Estimates, from a fitted model

For each compound: ML-estimated Debye characteristic temperature [K]; ML-estimated thermal conductivity [W/m·K]; ML-estimated modulus of rigidity [GPa]; ML-estimated formation enthalpy [eV/at.]; ML-estimated maximum zone-centre phonon frequency [cm⁻¹]
intermetallic LaCo2Zn20 339 26 52 -0.17 270
intermetallic EuPd13 256 39 47.9 -0.18 230
intermetallic Dy0.9Tb0.1 174 7.3 23.7 -0.07 130
K2CaH4Se2O10 308 1.1 15.9 -1.52 2000
intermetallic ZrTi2 305 16 36.1 -0.04 220
Sr2CuS0.7W0.3O6 370 2.0 41.1 -2.39 1100
WCoNi2 399 38 106 -0.04 260
intermetallic Co0.15Ni0.85 464 140 85 -0.03 300